## Cs4CeY3Se8 (R-3m, rhombohedral)
ML-r2SCAN+rVV10 results
widest phonon gap: 6 cm-1